# Estimates from a network trained on simulations for known or invented materials

- Mg2NbAs3 (Cmc21): ML-r²SCAN specific isochoric heat capacity cv at T = 298 K 0.382 J g⁻¹ K⁻¹
- BaAg2La3 (Cmcm): ML-r²SCAN minimum unscreened plasma frequency 1.77 eV